ML-r2SCAN+rVV10 with HSE06 band edges predicts that the SrF2 (110)/Ar (100) heterojunction has a valence offset (film less substrate) of 2.42 eV.
ML-HSE06 + spin-orbit coupling gives the ZnCdSe (Zn content 62.5%)–ZnMgSe (Zn content 25%) heterointerface (substrate: CdS(001)) (remark: this method failed a lab check) a hole barrier from the first layer into the second of 0.66 eV.
ML-r²SCAN predicts that CaMgSe2 (R-3m) (at 300 K) has an isotopically pure lattice thermal conductivity of 6.2 W/(m K).
ML-r2SCAN+rVV10 gives amorphous Ga–Sb–Te–S (11 at.% Ga, 29 at.% Sb, 21 at.% Te and 39 at.% S) (remark: a learned potential made the glass) a Young's modulus of 24.4 GPa.
ML-r²SCAN predicts that an YSbO4(100) slab (P2_1/c) has an ionization energy of 6.25 eV.
ML-r2SCAN+rVV10 gives Mn3InGaAs4 (P2_1/m) a shear modulus of 29.8 GPa.
ML-r2SCAN+rVV10 predicts that TlBaF3 (Pnma) has a predicted band gap of 4.28 eV.
ML-HSE gives Rb6MnS4 (P6_3mc) a predicted band gap of 2.47 eV.
ML-r2SCAN+rVV10 on a learned potential's paths gives Cu migration by the interstitial mechanism in La2CuS4 (P21/m) (path: the easiest) a migration barrier of 0.38 eV.
ML-r²SCAN predicts that amorphous Zr-Si-O-N (cation ratio Zr:Si = 60:40, N/(N+O) = 0.34) (remark: a learned potential made the glass) has a static dielectric constant of 17.6.
ML-r²SCAN predicts that ordered Pt3In0.5Al0.5 (Fm-3m) has a bulk modulus of 234 GPa.
ML-r2SCAN+rVV10 predicts that Ca3Ga2As4 (Pnnm) (remark: without LO-TO splitting) has a highest zone-center phonon of 279 cm⁻¹.
ML-r2SCAN+rVV10 gives P (010) on a CaS (100) substrate (remark: this method failed a lab check) a work of separation of 0.36 J/m².
ML-r2SCAN with HSE06 band edges gives nitrogen-site carbon in Zr3Sc8Ta4TiN20 (C2/c) (in the growth regime where the defect forms most readily) (remark: further charges may be stable) a formation energy with Fermi level in mid gap of 1.88 eV.
ML-HSE predicts that ZnGeSb2 (P-4m2) has a predicted band gap of 0.00 eV.
ML-r2SCAN+rVV10 gives amorphous ZnSiGaZrOx (Zn:Si:Ga:Zr = 53:18:18:11) (remark: a learned potential made the glass) a Young's modulus of 94 GPa.
ML-r²SCAN gives a Hf3NiRu2(102) slab (P4/mmm) a work function of 3.95 eV.
ML-r²SCAN predicts that Fe in dilute solid solution in fcc Ag has a heat of solution from its element of 1.23 eV.
ML-r²SCAN gives NH4AgMoS4 (I-4) a hole mass of 2.19 m_e.
ML-r²SCAN predicts that LuSi on CdS(0001) has an interface energy of -1.69 J/m².
ML-r2SCAN+rVV10 with HSE06 band edges gives sulfur-site nitrogen in HgS (P3_221) (remark: further charges may be stable) a transition level above valence band (+1/0) of 0.71 eV.
ML-HSE06 + spin-orbit coupling predicts that the In0.5Al0.0625Ga0.4375As0.75P0.25–InGaAs (In content 68.75%) heterointerface (substrate: InP(001)) (remark: this method failed a lab check) has an electron barrier from the first layer into the second of -0.30 eV.
ML-r2SCAN+rVV10 with HSE06 band edges predicts that the AlWO4 (20-1)/CuGaS2 (101) heterojunction has a valence offset (film less substrate) of -1.31 eV.
ML-r2SCAN+rVV10 predicts that R-3m PdCoO2(01-15) on I41md TaP(103) (remark: this method failed a lab check) has a work of separation of 2.66 J/m².
ML-r2SCAN+rVV10 with HSE06 band edges gives CuAu(101) on ZrO2(210) (polar orthorhombic hafnia structure) an electron barrier of 2.36 eV.
ML-r²SCAN gives NaNdSe2 (Fd-3m) an electronic permittivity of 5.68.
ML-r2SCAN+rVV10 gives an Y4Nb7Ge4W(102) slab (P4_2/mmc) a work function of 3.56 eV.
ML-r2SCAN with HSE06 band edges predicts that hydrogen at an interstitial site in Mg6GeO8 (Fm-3m) (in the growth regime where the defect forms most readily) (remark: further charges may be stable) has a formation energy with Fermi level in mid gap of 0.93 eV.
ML-HSE gives Ca5Si2As6 (Pbam) a predicted band gap of 0.52 eV.
ML-r2SCAN with HSE06 band edges gives TaCo2Ga on InGaP2(110) (remark: this method failed a lab check) an electron barrier of 0.69 eV.
ML-r²SCAN predicts that a KLiTlBi(10-17) slab (R3m) has an adsorption energy of H by r2SCAN of 0.20 eV.
ML-r²SCAN gives Hf3Pd12Au (P4/mmm) a shear modulus of 79 GPa.